According to ML-hybrid DFT (HSE06), Mn3Cr6Cu3W8O32 [C2] has a predicted least direct gap of 2.02 eV. According to ML-hybrid DFT (HSE06), Np3S5 [Pnma, no. 62] has a predicted least direct gap of 1.16 eV. At the ML-hybrid DFT (HSE06) level, RaSrAuO3 [C2/m, no. 12] shows a predicted least direct gap of 2.26 eV. At the ML-r2SCAN+U level, MnGa2WO8 [Cmmm, no. 65] shows a predicted least direct gap of 1.43 eV. At the ML-DFT (r2SCAN) level, La2CrSbIr2O12 [Pnnm, no. 58] shows a predicted least direct gap of 0.28 eV. According to ML-DFT (r2SCAN), Ra3CaPa2O9 [P-3m1] has a predicted least direct gap of 3.74 eV. At the ML-hybrid DFT (HSE06) level, Rb2TlPaF8 [I-4m2, no. 119] shows a predicted least direct gap of 5.03 eV. According to ML-hybrid DFT (HSE06), Sr2SiSb2Se9 [Cmmm] has a predicted least direct gap of 1.08 eV. At the ML-hybrid DFT (HSE06) level, Ce2ZrN4 [Pbam] shows a predicted least direct gap of 1.75 eV. According to ML-r2SCAN+U, CdGaMo2O8 [P1] has a predicted least direct gap of 1.55 eV. According to ML-hybrid DFT (HSE06), PuGa24Bi7Te28Ru4 [P-1] has a predicted least direct gap of 0.97 eV. According to ML-hybrid DFT (HSE06), Cu4MoW3O16 [C2/m, no. 12] has a predicted least direct gap of 3.43 eV.